Estimated by a model fitted to DFT

{"compound": "film of β′-TaRu (101) on fcc Ni (100)", "method": "surrogate r2SCAN+rVV10", "work of separation [J/m²]": 4.92}
{"compound": "Ce (001)–polar orthorhombic hafnia-type HfO2 (110) interface", "method": "surrogate r2SCAN+rVV10", "remark": "this method failed a lab check: a work of adhesion's change between two substrates", "work of separation [J/m²]": 1.97}
{"compound": "I4/mmm TiAl3(112) on C2/c Y2MoO6(010)", "method": "surrogate r2SCAN+rVV10", "remark": "this method failed a lab check: work of separation", "work of separation [J/m²]": 2.18}
{"compound": "film of monoclinic Ir4Si5 (100) on hexagonal Zr (10-10)", "method": "surrogate r2SCAN+rVV10", "work of separation [J/m²]": 4.01}
{"compound": "film of monoclinic ZrTe3 (001) on orthorhombic FeP2 (101)", "method": "surrogate r2SCAN+rVV10", "remark": "this method failed a lab check: work of separation", "work of separation [J/m²]": 0.86}
{"compound": "film of orthorhombic YSi (010) on tetragonal CuGaSe2 (110)", "method": "surrogate r2SCAN+rVV10", "remark": "this method failed a lab check: work of separation", "work of separation [J/m²]": 1.52}
{"compound": "Fm-3m Ir(111) on Pm-3m CsCl(110)", "method": "surrogate r2SCAN+rVV10", "remark": "this method failed a lab check: work of separation", "work of separation [J/m²]": 0.66}
{"compound": "film of tetragonal PdHg (101) on rhombohedral Ni3C (01-12)", "method": "surrogate r2SCAN+rVV10", "work of separation [J/m²]": 3.05}
{"compound": "Pmn21 TaIrTe4(001) on P-6m2 WC(10-11)", "method": "surrogate r2SCAN+rVV10", "work of separation [J/m²]": 1.35}
{"compound": "film of marcasite-type CuSe2 (010) on cubic MgPd (110)", "method": "surrogate r2SCAN+rVV10", "work of separation [J/m²]": 1.64}
{"compound": "film of tetragonal TiAl (101) on cubic SrTe (100)", "method": "surrogate r2SCAN+rVV10", "remark": "this method failed a lab check: work of separation", "work of separation [J/m²]": 1.09}
{"compound": "film of CsCl-type PrCd (111) on hexagonal ZrNi3 (0001)", "method": "surrogate r2SCAN+rVV10", "work of separation [J/m²]": 3.07}
{"compound": "film of cubic SiGe (110) on orthorhombic Bi2SiO5 (110)", "method": "surrogate r2SCAN+rVV10", "work of separation [J/m²]": 1.48}
{"compound": "P21/m ZrTe3(001) on P3121 BeF2(10-11)", "method": "surrogate r2SCAN+rVV10", "remark": "this method failed a lab check: work of separation", "work of separation [J/m²]": 0.25}
{"compound": "film of cubic CoGa (110) on rhombohedral RbSmSe2 (10-11)", "method": "surrogate r2SCAN+rVV10", "remark": "this method failed a lab check: work of separation", "work of separation [J/m²]": 0.69}
{"compound": "film of cubic Fe (100) on cubic Nb3Pt (100)", "method": "surrogate r2SCAN+rVV10", "work of separation [J/m²]": 4.15}
{"compound": "film of trigonal SnS2 (0001) on δ-ZnCl2 (100)", "method": "surrogate r2SCAN+rVV10", "work of separation [J/m²]": 0.32}
{"compound": "film of L12 NbIr3 (110) on WC-type ZrTe (11-20)", "method": "surrogate r2SCAN+rVV10", "work of separation [J/m²]": 3.45}
{"compound": "film of cubic LaCd (111) on cubic ScSe (100)", "method": "surrogate r2SCAN+rVV10", "work of separation [J/m²]": 1.07}
{"compound": "Tl (0001)–Al2SiO5 (001) interface", "method": "surrogate r2SCAN+rVV10", "remark": "this method failed a lab check: a work of adhesion's change between two substrates", "work of separation [J/m²]": 0.51}
{"compound": "film of orthorhombic Ge2ON2 (110) on cubic MgAl2O4 (111)", "method": "surrogate r2SCAN+rVV10", "work of separation [J/m²]": 2.75}
{"compound": "Cmcm BaZnOS(110) on Pnma YCuS2(001)", "method": "surrogate r2SCAN+rVV10", "work of separation [J/m²]": 0.92}
{"compound": "film of C49 ZrSi2 (001) on orthorhombic RuB2 (001)", "method": "surrogate r2SCAN+rVV10", "work of separation [J/m²]": 3.74}
{"compound": "film of antiperovskite Ti3AlN (100) on cubic NbO (110)", "method": "surrogate r2SCAN+rVV10", "work of separation [J/m²]": 2.27}